As51Ga25Se24 glass / an ML model of a learned potential / ρ 4.67 g/cc
MoYO4 [C2/c] / ML-PBEsol+U / ε∞ 5.31